Approximate values from a learned model for materials that may not exist (not first-principles results).

amorphous Hf₀.₅₈B₀.₄₂Ox / ML-r2SCAN+rVV10 (remark: a learned potential made the glass) / mass density: 6.85 g/cm3
monoclinic CrY₂Li₃Te₃S₃ in C2/m / ML-HSE / estimated VBM–CBM gap: 1.27 eV
RbCaCeBr6 in P-31c / ML-r2SCAN+U / ΔHf: -2.22 eV/atom
tetragonal Cu₄GaP₂ in P4₂/mnm / ML-r²SCAN / estimated VBM–CBM gap: 0.00 eV
tetragonal Cd₃LaPSe₃ in P4₃22 / ML-r2SCAN+rVV10 / hole eff. mass: 0.91 m_0
orthorhombic MnMgGeO₄ in Pnma / ML-r2SCAN+U / electron effective mass: 0.39 m_0
trigonal TlMg₂Y₃Ca₃GeN₈ in P3m1 / ML-r²SCAN / ε∞: 7.13
bilayer FeS₂Br₂ / ML-r2SCAN+rVV10 (remark: this method failed a lab check) / reversible work of separation per unit interface area: 0.224 J/m²